At the ML-r²SCAN, averaged at 300 K, over all directions level, BiAuO2 [R-3m, rhombohedral] shows an avg. mh* of 1.0 mₑ.

At the ML-r²SCAN+rVV10 level, K2HF3 [Immm, orthorhombic] shows a mh of 7 mₑ.

According to ML-r²SCAN+U, Tl2Mn3TiS6O24 [P1, triclinic] has a mh of 13 mₑ.

At the ML-HSE06 with spin-orbit coupling where it matters, averaged at 300 K, over all directions level, Cd3Ca2BaSe3S3 [P63, hexagonal] shows a ⟨mh*⟩ (HSE06) of 0.9 mₑ.

According to ML-r²SCAN+rVV10, ordered W0.75Mo0.25S2 [P-6m2, hexagonal] has a mh of 0.8 mₑ.

At the ML-r²SCAN+U level, VTaInO6 [C2/c, monoclinic] shows a mh of 7 mₑ.

According to ML-r²SCAN, UDyPrO6 [Immm, orthorhombic] has a mh of 1.7 mₑ.

At the ML-HSE06 with spin-orbit coupling where it matters, averaged at 300 K, over all directions level, Hg2Ga10Sc2LiAs7S10 [C2/m, monoclinic] (carriers: holes) shows a ⟨mh*⟩ (HSE06) of 0.6 mₑ.

According to ML-r²SCAN, Cu2ZnSiS4 [Cmcm] has a mh of 1.0 mₑ.

At the ML-r²SCAN level, Mg2CdO3 [Immm] shows a mh of 1.1 mₑ.

At the ML-r²SCAN level, CdRb2GeSe4 [Fddd, orthorhombic] shows a mh of 1.6 mₑ.

According to ML-r²SCAN, ZrMgNd2O6 [P21/c, monoclinic] has a mh of 3.1 mₑ.

According to ML-r²SCAN, Ge2Si5H2 [Aem2, orthorhombic] has a mh of 0.4 mₑ.

At the ML-r²SCAN+U level, NiRa2S3O12 [R-3m, rhombohedral] shows a mh of 6 mₑ.

According to ML-r²SCAN+rVV10, Mg4Sc2TaCl4F12 [P212121] has a mh of 26 mₑ.

At the ML-r²SCAN+U level, Cu15Zn3Mg2O20 [C2/c, monoclinic] shows a mh of 2.5 mₑ.